Neural-network predictions for real and hypothetical materials (not simulated directly)

Compound & Space group & Case & Functional & Remark & Result \\
\hline
In0.375Ga0.625As0.4375Sb0.5625/InAs0.8125Sb0.1875 on GaSb(001) & - & - & ML-HSE06+SOC & this method failed a lab check & valence band offset of In0.375Ga0.625As0.4375Sb0.5625 with respect to InAs0.8125Sb0.1875 0.20 eV \\
Hf2Nb3Bi2C4 (21-31) surface & P-62m & - & ML-r2SCAN meta-GGA & - & surface energy per unit area 1.25 J/m² \\
Os(0001) in contact with B-terminated AlB2(10−14) & - & - & ML-r²SCAN+rVV10 & this method failed a lab check & ideal work of separation 4.03 J/m² \\
RbPdH2 (170) surface & Cmcm & - & ML-r2SCAN meta-GGA & - & NH3 adsorption energy (r2SCAN) -0.59 eV \\
KMoO3(IO3) & P21/c & at 300 K & ML-r2SCAN meta-GGA & - & κL (isotopically pure) 1.12 W/mK \\
BaSnO3(110) (Pm-3m) covered by TiS3(10-1) (P21/m) & - & - & ML-r²SCAN+rVV10 & this method failed a lab check & ideal work of separation 0.69 J/m² \\
amorphous Si79Ti15Al6 oxynitride with 31% N & - & - & ML-r2SCAN meta-GGA & a learned potential made the glass & formation energy per atom (ΔEf) -2.28 eV per atom \\
Sr7Cu16NiO24 & P1 & - & ML-r²SCAN+U & - & enthalpy of formation -1.48 eV per atom \\
In3BO6 & R-3 & interstitial O, at the defect's most favorable μ limit & ML-r²SCAN with HSE06 band edges & further charges may be stable & ΔHf (EF = E_VBM + Eg/2) 2.97 eV \\
Zn0.5625Mg0.4375S0.8125Se0.1875/In0.3125Ga0.6875P on Si(001) & - & - & ML-HSE06+SOC & this method failed a lab check & conduction band offset of In0.3125Ga0.6875P with respect to Zn0.5625Mg0.4375S0.8125Se0.1875 -0.02 eV \\
BaCa2SbAs & P4mm & - & ML-r²SCAN+rVV10 & - & mh* 1.93 mₑ \\
Cmcm ZrSi2(010) on Cmc21 Ca3Ti2O7(100) & - & - & ML-r²SCAN+rVV10 with HSE06 band edges & this method failed a lab check & n-type barrier height 0.23 eV \\
Y2N (0001) surface & R-3m & - & ML-r²SCAN+D4 & - & surface energy per unit area 1.09 J/m² \\
melt-quenched amorphous S-Ga (20 at.% Ga, balance S) & - & - & an ML model of a learned potential & - & density 2.49 g/cm3 \\
Ru2Ge3 & Pbcn & Al on Ge's site & ML-HSE06 hybrid DFT & further charges may be stable & charge-state transition level (0/-) referenced to the VBM 0.00 eV \\
Mg2CrRh5B2 & P4/mbm & (111) surface & ML-r2SCAN meta-GGA & - & work function Φ 4.18 eV \\